Estimated by a model fitted to DFT

crystal  system  functional  result
monoclinic HfO2  As_O-N_i complex  ML-HSE06  neutral complex dissociation energy 1.86 eV
3C-SiC  As-on-Si substitution adjacent to P occupying one Si site  ML-estimated HSE06  binding energy with pair and constituents neutral -0.49 eV
corundum (Al2O3)  C on O's site next to a vacancy of Al  ML-estimated HSE06  binding energy of the complex formed via C_O(+3) + v_Al(0) → C_O–v_Al(+3) 7.51 eV